A fitted model's guesses:

With ML-DFT (r2SCAN), we obtain for Sc2Cu3Si [P63/mmc, no. 194] a compression modulus of 122 GPa.
Calculations on NaKSnS3 [C2/m] with ML-DFT (r2SCAN) yield an effective mass of a hole (m*h) of 2.16 m0.
Calculations on a substitutional Zn impurity at the Sc site in ScAl3N4 [Cm, no. 8] (at the chemical potential limit most favorable to the defect) with ML-r2SCAN with HSE06 band edges (remark: further charges may be stable) yield a defect formation energy at mid-gap of -0.09 eV.
Calculations on the (11-2) surface of CdTeAs [C2] with ML-r2SCAN+rVV10 yield a γ_surf of 0.44 J m⁻².